Cs2Al2CuAgPd2 [R-3m], (20-25) surface
functional: ML-r2SCAN+rVV10
work function: 2.40 eV

Mn₂Si₂Po₃P₉ [C2/m]
functional: ML-r2SCAN+D4
bulk modulus: 36.8 GPa